Calculated results with some random noise added

With approximate HSE06, we obtain for a magnesium dopant on an aluminum site next to a magnesium dopant on an aluminum site in α-Al<sub>2</sub>O<sub>3</sub> (#167) an acceptor level (0/-) above E<sub>v</sub> of 0.35 eV.
With approximate HSE06, we obtain for an oxygen vacancy next to a titanium dopant on a hafnium site in HfSiO<sub>4</sub> (#141) an association energy for Ti<sub>Hf</sub>[0] + V<sub>O</sub>[+] → (Ti<sub>Hf</sub>-V<sub>O</sub>)[+] (isolated defects minus complex) of 1.32 eV.
With approximate HSE06, we obtain for an aluminum vacancy next to a silicon dopant on an aluminum site in rhombohedral perovskite AlLaO<sub>3</sub> (remark: the host may rearrange around Si_Al–v_Al(+1)) a transition level (+/2-) above E<sub>v</sub> of 0.69 eV.
Calculations on a tungsten dopant on an indium site next to a nitrogen dopant on an oxygen site in bixbyite In<sub>2</sub>O<sub>3</sub> with approximate HSE06 yield an association energy for Fermi level in the middle of the gap (isolated defects minus complex) of 0.72 eV.
With approximate HSE06, we obtain for a calcium dopant on a zirconium site next to an aluminum dopant on a zirconium site in monoclinic ZrO<sub>2</sub> (remark: the host may rearrange around Al_Zr–Ca_Zr(0); the host may rearrange around Ca_Zr(0)) an association energy for neutral defects (isolated defects minus complex) of 1.36 eV.
With approximate HSE06, we obtain for Al on Si's site next to interstitial Li in α-quartz SiO2 (P3221) (remark: some electrons of Al_Si–Li_i(-2) may be the host's own) a transition level (0/2-) above E<sub>v</sub> of 7.48 eV.
Calculations on P on Si's site next to P on Si's site in diamond cubic Si (Fd-3m) with approximate HSE06 yield a double donor level (2+/+) above E<sub>v</sub> of 0.56 eV.
With approximate r2SCAN, we obtain for Fe<sub>i</sub> diffusion in rutile GeO<sub>2</sub> (q=+3, unpaired electrons: 1) (remark: By the program's test, r2SCAN's top is a crossing of two electronic states, and not a smooth saddle; If the spin changes on the way, to 3 unpaired electrons, the barrier in r2SCAN in the smaller cell could be as low as 1.03 eV; If the spin changes on the way, to 5 unpaired electrons, the barrier in r2SCAN could be as low as 0.42 eV; In HSE06 the form with 5 unpaired electrons is 0.19 eV lower, and its own barrier is 0.32 eV) a migration energy barrier along the [0 0 1] direction of 1.46 eV.
With approximate HSE06, we obtain for a substitutional oxygen atom next to a substitutional oxygen atom in C (#227) a double donor level (2+/+) above E<sub>v</sub> of 1.2 eV.
With approximate HSE06, we obtain for an iron dopant on a gallium site next to an aluminum dopant on a gallium site in wurtzite GaN an association energy for Fermi level at the conduction band minimum (isolated defects minus complex) of -0.05 eV.
Calculations on an oxygen vacancy next to a carbon dopant on an oxygen site in o-HfO<sub>2</sub> (#29) with approximate HSE06 yield an association energy for neutral defects (isolated defects minus complex) of 3.25 eV.
Calculations on a hafnium dopant on an indium site next to an aluminum dopant on a gallium site in indium gallium zinc oxide InGaZnO<sub>4</sub> (#10) (alloy in an ordered configuration) with approximate HSE06 yield an association energy for Al<sub>Ga</sub>[0] + Hf<sub>In</sub>[+] → (Al<sub>Ga</sub>-Hf<sub>In</sub>)[+] (isolated defects minus complex) of -0.25 eV.
Calculations on a lithium dopant on a zinc site next to an indium dopant on a zinc site in zincite (ZnO) with approximate HSE06 (remark: Li_Zn probably holds its hole too weakly here) yield an association energy for In<sub>Zn</sub>[+] + Li<sub>Zn</sub>[-] → (In<sub>Zn</sub>-Li<sub>Zn</sub>)[0] (isolated defects minus complex) of -0.01 eV.
Calculations on Mg on Hf's site next to W on Hf's site in HfZrO4 (Pc) (an ordered alloy) with approximate HSE06 (remark: some electrons of Mg_Hf–W_Hf(-5) may be the host's own; Mg_Hf–W_Hf(-5) may not be converged; some electrons of W_Hf(-3) may be the host's own) yield an association energy for Mg<sub>Hf</sub>[2-] + W<sub>Hf</sub>[3-] → (Mg<sub>Hf</sub>-W<sub>Hf</sub>)[5-] (isolated defects minus complex) of -0.75 eV.
With approximate HSE06, we obtain for Cu<sub>i</sub> diffusion in zinc-blende InP (q=+1) a 3D migration energy barrier E<sub>m</sub> of 0.39 eV.
With approximate HSE06, we obtain for a tungsten vacancy in 2H-WSe<sub>2</sub> (#194) a triple acceptor level (2-/3-) above E<sub>v</sub> of 1.54 eV.
With approximate HSE06, we obtain for a hydrogen interstitial defect next to a zirconium vacancy in ZrSiO<sub>4</sub> (#141) (remark: v_Zr(-4) may not be converged) an association energy for V<sub>Zr</sub>[4-] + H<sub>i</sub>[+] → (V<sub>Zr</sub>-H<sub>i</sub>)[3-] (isolated defects minus complex) of 3.1 eV.
With approximate HSE06, we obtain for a germanium dopant on a gallium site next to a chlorine dopant on an oxygen site in β-Ga<sub>2</sub>O<sub>3</sub> (#12) a transition level (2+/0) above E<sub>v</sub> of 4.31 eV.
Calculations on a silicon vacancy next to a carbon dopant on a silicon site in β-Si<sub>3</sub>N<sub>4</sub> with approximate HSE06 (remark: C_Si–v_Si(-4) may not be converged; C_Si–v_Si can rearrange into a lower defect; v_Si(-4) may not be converged; v_Si can rearrange into a lower defect) yield an association energy for C<sub>Si</sub>[0] + V<sub>Si</sub>[4-] → (C<sub>Si</sub>-V<sub>Si</sub>)[4-] (isolated defects minus complex) of 1.03 eV.
Calculations on O<sub>i</sub> diffusion in zinc-blende CdTe (q=-2) with approximate r2SCAN (remark: The lowest form's or the saddle's largest moves, in the smaller cell and then in HSE06, add up to over 0.8 Å, so HSE06's value is less sure) yield a 3D migration energy barrier E<sub>m</sub> of 1.17 eV.
With approximate HSE06, we obtain for an yttrium dopant on an aluminum site next to a scandium dopant on an aluminum site in wurtzite AlN an association energy for Fermi level at the conduction band minimum (isolated defects minus complex) of 0.01 eV.
Calculations on a hydrogen interstitial defect next to an arsenic dopant on a silicon site in 4H-SiC (#186) with approximate HSE06 yield an association energy for Fermi level in the middle of the gap (isolated defects minus complex) of -0.32 eV.
With approximate HSE06, we obtain for a carbon dopant on a nitrogen site next to an aluminum dopant on a silicon site in sinoite (Si<sub>2</sub>N<sub>2</sub>O) an association energy for Fermi level at the conduction band minimum (isolated defects minus complex) of -1.67 eV.
Calculations on H<sub>i</sub> diffusion in zinc-blende ZnS (q=+1) with approximate r2SCAN yield a 3D migration energy barrier E<sub>m</sub> of 0.75 eV.
Calculations on an oxygen–lanthanum divacancy in hexagonal La<sub>2</sub>O<sub>3</sub> with approximate HSE06 (remark: the host may rearrange around v_La–v_O(0); the host may rearrange around v_La(0)) yield an association energy for neutral defects (isolated defects minus complex) of 6.28 eV.
With approximate HSE06, we obtain for Mg<sub>i</sub> diffusion in garnet Al<sub>5</sub>Y<sub>3</sub>O<sub>12</sub> (q=+2) a 3D migration energy barrier E<sub>m</sub> of 1.44 eV.
With approximate HSE06, we obtain for an aluminum vacancy next to a beryllium dopant on an aluminum site in B3 AlAs (remark: the host may rearrange around Be_Al–v_Al(0); Be_Al–v_Al can rearrange into a lower defect) a transition level (0/2-) above E<sub>v</sub> of 0.51 eV.
With approximate HSE06, we obtain for N<sub>i</sub> diffusion in zinc-blende GaAs (q=0, unpaired electrons: 1) a 3D migration energy barrier E<sub>m</sub> of 1.18 eV.
With approximate HSE06, we obtain for K<sub>i</sub> diffusion in orthorhombic YF<sub>3</sub> (q=+1) a migration energy barrier along the [0 1 0] direction of 0.14 eV.
Calculations on a tin dopant on an indium site next to a silicon dopant on a gallium site in CuAu-I ordered GaInAs<sub>2</sub> (#115) (alloy in an ordered configuration) with approximate HSE06 yield an association energy for Fermi level in the middle of the gap (isolated defects minus complex) of -0.51 eV.
Calculations on a beryllium dopant on a boron site next to a beryllium dopant on a boron site in cubic BAs with approximate HSE06 yield an association energy for Fermi level at the valence band maximum (isolated defects minus complex) of 0.25 eV.
Calculations on a scandium dopant on a magnesium site next to a sodium dopant on a magnesium site in B1 MgO with approximate HSE06 yield an association energy for Na<sub>Mg</sub>[-] + Sc<sub>Mg</sub>[+] → (Na<sub>Mg</sub>-Sc<sub>Mg</sub>)[0] (isolated defects minus complex) of 0.42 eV.